Surrogate-model predictions for materials that may not exist:

Calculations on monoclinic Sc2MgTe4 (C2/m) with ML-r2SCAN, averaged at 300 K, over all directions yield a mean hole mass of 0.40 mₑ.

With ML-r2SCAN+rVV10, we obtain for monoclinic V2Tl3S11 (C2/c) a hole mass of 4.4 m_e.

Calculations on triclinic H16C12IN3O7 (P-1) with ML-r2SCAN+rVV10 yield a hole mass of 9.0 m_e.

With ML-r2SCAN meta-GGA, we obtain for tetragonal Al2AsP (P-4m2) a hole mass of 0.52 m_e.

Calculations on rhombohedral BeFe2V2P6O24 (R3) with ML-r2SCAN+U yield a hole mass of 8.9 m_e.

With ML-r2SCAN meta-GGA, we obtain for orthorhombic Bi2Sn2Ga2TiO10 (Pnma) a hole mass of 1.83 m_e.

With ML-r2SCAN meta-GGA, we obtain for PbMoO4 (P-1) a hole mass of 1.82 m_e.

Calculations on Cs3Al2Bi3 (P21/m) with ML-r2SCAN+rVV10 yield a hole mass of 0.88 m_e.

Calculations on orthorhombic GaLaSrTeSe2 (Cmcm) with ML-r2SCAN+rVV10 yield a hole mass of 0.74 m_e.

Calculations on monoclinic K2ZnN4Na8 (P2_1/c) with ML-r2SCAN meta-GGA yield a hole mass of 6.8 m_e.

With ML-r2SCAN+rVV10, we obtain for monoclinic NaBSe2 (C2/c) a hole mass of 0.92 m_e.

Calculations on orthorhombic Mg3Rb2Cl8 (Cmmm) with ML-r2SCAN+rVV10 yield a hole mass of 3.3 m_e.

Calculations on Li2MnZrO4 (I-4m2) with ML-r2SCAN+U yield a hole mass of 2.58 m_e.

With ML-r2SCAN meta-GGA, we obtain for Na2HoCrO4(PO4) (Ibca) a hole mass of 12.9 m_e.

Calculations on orthorhombic Sc3CaSb3Te4 (Pnma) with ML-r2SCAN+rVV10 yield a hole mass of 0.37 m_e.

With ML-r2SCAN+rVV10, we obtain for orthorhombic Sn2CsCl5 (Pbcm) a hole mass of 1.92 m_e.

Calculations on orthorhombic HfK2Se3 (Cmcm) with ML-r2SCAN+rVV10 yield a hole mass of 0.61 m_e.

Calculations on monoclinic K3B5O10H2 (C2) with ML-r2SCAN meta-GGA yield a hole mass of 16.9 m_e.

With ML-r2SCAN meta-GGA, we obtain for Rb2Li3U5Pa5O30 (P-1) a hole mass of 4.3 m_e.

Calculations on triclinic AgNi4Ce4Na7O16 (P-1) with ML-r2SCAN meta-GGA yield a hole mass of 5.9 m_e.

With ML-r2SCAN meta-GGA, we obtain for rhombohedral NaH3F4 (R-3c) a hole mass of 11.9 m_e.

With ML-r2SCAN+U, we obtain for orthorhombic CoCl2·H2O (Pna2_1) a hole mass of 3.6 m_e.

With ML-r2SCAN meta-GGA, we obtain for BaSr2Ge3O9 (P-1) a hole mass of 8.7 m_e.

With ML-r2SCAN+rVV10, we obtain for orthorhombic UCuO3Cl (Imma) a hole mass of 7.2 m_e.

Calculations on rhombohedral Sc6TeO12 (R-3) with ML-r2SCAN meta-GGA yield a hole mass of 4.1 m_e.

Calculations on monoclinic Cu2BiSbS4 (Pm) with ML-r2SCAN meta-GGA yield a hole mass of 1.03 m_e.

Calculations on triclinic C11H11FN2O3 (P-1) with ML-r2SCAN+rVV10 yield a hole mass of 10.5 m_e.

With ML-r2SCAN meta-GGA, we obtain for Pb3Sb4O9 (Cm) a hole mass of 2.53 m_e.

With ML-r2SCAN+rVV10, we obtain for Sr2SnBiAs (P21/m) a hole mass of 0.47 m_e.

Calculations on Ca4Sb2Te (Fd-3m) with ML-r2SCAN+rVV10 yield a hole mass of 1.86 m_e.

Calculations on P5N5Br10 (P-1) with ML-r2SCAN+rVV10 yield a hole mass of 4.7 m_e.

With ML-r2SCAN+rVV10, we obtain for orthorhombic YLiFr2Sb2 (Ibam) a hole mass of 0.78 m_e.